A fitted model's guesses for possibly hypothetical materials.

Q: What does ML-r2SCAN+rVV10 give for the hexagonal NiSb(10-11)/face-centered cubic Au(111) interface, fit 4?
A: The junction contact potential is -0.78 eV.

Q: What does ML-r2SCAN give for Mg4PdNi3 in P4/mmm?
A: The real part ε1 of the complex permittivity for 633 nm light is -7.4.